Surrogate-model predictions

According to surrogate HSE06, Mo on Zr's site next to Nb on Zr's site in monoclinic ZrO2 has a binding energy of the neutral pair of 0.08 eV.

According to ML-estimated HSE06, In on Ti's site next to Na on Ti's site in anatase TiO2 has a binding energy (positive if they attract) (In_Ti(-1) + Na_Ti(-1) → In_Ti–Na_Ti(-2)) of 0.11 eV.

According to ML-estimated HSE06, a single Cu interstitial directly beside a single Pd atom replacing Si in diamond cubic Si has a binding energy (positive if they attract) (Pd_Si(-1) + Cu_i(0) → Pd_Si–Cu_i(-1)) of 1.05 eV.

At the estimated HSE06 level, N on O's site next to P on O's site in α-SnO in P4/nmm shows a binding energy of the complex formed via N_O(-1) + P_O(-1) → N_O–P_O(-2) of -0.19 eV.

At the estimated HSE06 level, Li on Ga's site next to interstitial O in monoclinic Ga2O3 shows a binding energy of the +1 complex of 1.89 eV.

At the surrogate HSE06 level, the 1NN complex of a single Cl interstitial with the Ta-on-Mo substitution in bulk 2H-MoS2 shows a charge-conserving binding energy for Ta_Mo(-1) + Cl_i(+1) → Ta_Mo–Cl_i(0) of 0.8 eV.

According to estimated HSE06, the nearest-neighbour pair of substitutional Ca on the Ga site and an empty Ga lattice site in cubic GaSb has a stabilization energy of the pair in Ca_Ga(-1) + v_Ga(-2) → Ca_Ga–v_Ga(-3) of -0.05 eV.

At the ML-HSE06 level, one Zn atom in place of a host Ge atom immediately neighbouring one Fe atom in an interstitial position in zinc-blende SiGe in F-43m (an ordered alloy) shows an energy released by the reaction Zn_Ge(-2) + Fe_i(+1) + h⁺ → Zn_Ge–Fe_i(0) of 1.11 eV.

According to surrogate HSE06, the N_Se substitutional defect and Si substituting for W on neighbouring sites in 2H-WSe2 in P63/mmc has a charge-conserving binding energy for N_Se(0) + Si_W(0) → N_Se–Si_W(0) of 0.02 eV.

According to estimated HSE06, a Zn atom at an interstitial site beside Sn on the Zn site in InGaZnO4 in P2/m (an ordered alloy) has an energy lowering upon pairing, Sn_Zn(+1) + Zn_i(0) + e⁻ → Sn_Zn–Zn_i(0) of 0.42 eV.

According to estimated HSE06, the Cu_i-Li_i pair in α-quartz SiO2 has a binding energy when E_F lies at the conduction band's bottom of -0.05 eV.

According to ML-predicted HSE06, a nearest-neighbor pair of a phosphorus atom occupying a boron site and oxygen at a nitrogen site in h-BN in P63/mmc has a complex binding energy, O_N(0) + P_B(-1) → O_N–P_B(-1) of 4.11 eV.

At the estimated HSE06 level, substitutional gallium on the zinc sublattice next to a Ge_Zn substitution in zinc-blende ZnS in F-43m shows a complex binding energy, Ga_Zn(+1) + Ge_Zn(0) → Ga_Zn–Ge_Zn(+1) of 0.22 eV.

According to estimated HSE06, Ga on Al's site next to interstitial Na in α-Al2O3 in R-3c has a complex binding energy with E_F at the valence band's top of -0.09 eV.

At the ML-predicted HSE06 level, the C_O-H_i complex in sinoite (Si2N2O) shows a binding energy when E_F lies at mid-gap of 3.45 eV.

According to ML-HSE06, the Be_Zr-O_Hf complex in HfZrO4 in Pc (an ordered alloy) has a binding energy (positive if they attract) (Be_Zr(-2) + O_Hf(+1) → Be_Zr–O_Hf(-1)) of 1.22 eV.